Values estimated by a neural network (not calculations):

Crystal  Functional  Remark  Barrier height for holes going from the first layer to the second layer [eV]
YInO₃/Ba₀.₅Sr₀.₅Hf₀.₇₅Ti₀.₂₅O₃ interface on PrInO₃(001)  an ML model of a dielectric-dependent hybrid+SOC  this method failed a lab check  0.3
β-AlInₓGa₁₋ₓO₃ (x = 0.5)/β-Al₁.₂₅In₀.₂₅Ga₀.₅O₃ interface on β-Al₀.₂₅Ga₁.₇₅O₃(010)  an ML model of a dielectric-dependent hybrid+SOC  this method failed a lab check  0.1
LaScO₃/KNbₓSb₁₋ₓO₃ (x = 0.25) interface on KTaO₃(001)  an ML model of a dielectric-dependent hybrid+SOC  this method failed a lab check  0.4
La₀.₅Bi₀.₅Ga₀.₅In₀.₅O₃/BaTiO₃ interface on SrTiO₃(001)  an ML model of a dielectric-dependent hybrid+SOC  this method failed a lab check  0.6